Neither calculated nor measured, every value below is a machine-learned model's estimate of what the named method would find. Some random noise has been added.

This section concerns the Ge_Si substitutional defect at the interface of a-SiO1.22N0.52 on Si (100) (remark: an idealized interface; a learned potential made the glass), whose segregation energy per dopant atom in ML-predicted r²SCAN is 0.0 eV.
For reference, the ML-predicted r²SCAN segregation energy per atom (most stable interface position minus a position inside the semiconductor) for interstitial gold at the interface between CaGe2 and Si (111) (remark: an idealized interface) is -1.50 eV.
For gallium on a host lattice site at the interface of Ge (100) with an overlayer of VRh (remark: an idealized interface), the ML-predicted r²SCAN segregation energy (best interface site versus semiconductor bulk, negative values favour pile-up) is -0.4 eV.
When an extra oxygen atom between lattice sites at an interface site in the Y5Ge3/Si (100) stack (remark: an idealized interface) is treated with ML-predicted r²SCAN, the minimum segregation energy (interface minus semiconductor interior, at the most favourable site) is about -3.42 eV.
Turning to an interstitial palladium atom at the interface of Si (110) with an overlayer of Sr5Ge3 (relaxed from COD 8101451) (remark: an idealized interface), the ML-predicted r²SCAN segregation energy per dopant atom amounts to -1.98 eV.
Entry for an extra copper atom between lattice sites in the interfacial region of Ti3Rh5 (relaxed from COD 1523696)/Si (110) (remark: an idealized interface): ML-predicted r²SCAN minimum segregation energy (interface minus semiconductor interior, at the most favourable site) = -1.51 eV.
The table lists the ML-predicted r²SCAN interface segregation energy (referenced to the dopant inside the semiconductor, negative if the best interface site attracts it) for manganese at an interstitial site at the interface between Ti2Pd and Ge (110) (remark: an idealized interface) as about -3.4 eV.
Result for substitutional selenium sitting between the NiSi2 film and the Ge (111) surface (remark: an idealized interface), ML-predicted r²SCAN level, segregation energy per atom (most stable interface position minus a position inside the semiconductor): -1.69 eV.
If you need the segregation energy (final minus initial energy as the dopant leaves the semiconductor interior for the best interface site) for the Fe_i defect at the interface of Ge (100) with an overlayer of Nb (remark: an idealized interface), ML-predicted r²SCAN gives about -2.8 eV.
Our ML-predicted r²SCAN estimate of the energy of segregation (dopant at the optimal interface site minus dopant in the semiconductor) for a single nitrogen interstitial placed at the a-La0.9Ga0.1O1.5-on-SiGe (100) interface (remark: an idealized interface; a learned potential made the glass) is about -1.8 eV.
[ML-predicted r²SCAN] The interface segregation energy (lowest-energy interface site minus semiconductor bulk site) for platinum at an interstitial site at the interface between ScGe (CrB type) and Si (110) (remark: an idealized interface) is -2.2 eV.
With exchange and correlation described by ML-predicted r²SCAN, the dopant segregation energy (positive if the dopant prefers the semiconductor interior to every interface site) for the YSi/SiGe (110) heterointerface hosting the Zn_Si substitutional defect (remark: an idealized interface) is -0.74 eV.
In the ML-predicted r²SCAN description of a-Ho0.7Si0.3O1.41N0.16 on Ge (100) with substitutional magnesium at the interface (remark: an idealized interface; a learned potential made the glass), the bulk-to-interface segregation energy is -1.4 eV.
Entry for an extra zirconium atom between lattice sites at the interface of Si (110) with an overlayer of HfGe (remark: an idealized interface): ML-predicted r²SCAN segregation energy (dopant energy at the best interface site minus that inside the semiconductor) = -3.2 eV.
With exchange and correlation described by ML-predicted r²SCAN, the dopant segregation energy for the Hf/Si (110) heterointerface hosting the Zn_Si substitutional defect (remark: an idealized interface) is -1.5 eV.
Our ML-predicted r²SCAN estimate of the interface segregation energy (referenced to the dopant inside the semiconductor, negative if the best interface site attracts it) for carbon occupying one Ge site at the interface that Ge (111) forms with Ni2Si (remark: an idealized interface) is -0.51 eV.
